Neural-network predictions for known or invented materials (not calculations):

compound	symmetry	system	theory	remark	result
V-Pd-Cu compound V5Pd51Cu8	#107	-	ML-r2SCAN	-	formation energy -0.13 eV/atom
Sn2GeTe	P3m1	-	ML-r2SCAN+rVV10	-	incompressibility 37.7 GPa
NaTaPtPbO4	I-42m	-	ML-r2SCAN	-	mean linear CTE at room temperature 8.8 ppm/K
graphite/1L-WSSe (Se side down) contact	-	-	ML-r2SCAN+rVV10 with HSE06 band edges	this method failed a lab check	electron injection barrier 1.21 eV
Au2Ga2P (gold gallium phosphide)	#37	-	ML-r2SCAN	-	estimated band gap 0.00 eV
P-6m2 MoP(10-11) on R-3m CuInO2(01-12)	-	-	ML-r2SCAN+rVV10 with HSE06 band edges	this method failed a lab check	electron injection barrier 0.35 eV
Sr4GeP4	P-43n	-	ML-r2SCAN+rVV10	-	formation energy -1.19 eV/atom
AlP–InGaAs (In content 31.25%) heterointerface (substrate: In0.25Al0.75P(001))	-	-	ML-HSE06 + spin-orbit coupling	this method failed a lab check	valence band offset ΔEv (positive if lower in the second layer) -1.22 eV
disodium hydrogen phosphite	#14	Na_i defect, in the growth limit that most favours this defect	ML-r2SCAN with HSE06 band edges	further charges may be stable	ΔHf (EF = E_VBM + Eg/2) 1.12 eV
Ta(110)/CoAl2O4(110) interface	-	-	ML-r2SCAN+rVV10	this method failed a lab check	work of separation W_sep 2.40 J m-2
Sr2Au2Ge (strontium gold germanide)	#12	-	ML-r2SCAN	-	bare plasma frequency ωpl 2.49 eV
Si3Ge–amorphous MgO interface	-	-	ML-r2SCAN with hybrid band edges	a learned potential made the glass; this method failed a lab check	conduction band offset (insulator relative to the semiconductor) 1.63 eV
Zr3SiC(130) slab	#63	-	ML-r2SCAN	-	surface energy γ 1.81 J m-2
As2Te2S(0001) slab	#166	from the bulk band edges	ML-r2SCAN+rVV10	-	ionization potential (IP) 4.84 eV
MgHfTaN3 (magnesium hafnium tantalum nitride)	#160	(11-20)-oriented surface	ML-r2SCAN	-	work function Φ 3.21 eV
Rb2LaTa2F25 (rubidium lanthanum tantalum fluoride)	#81	-	ML-HSE06	-	electronic contribution to the dielectric constant 2.09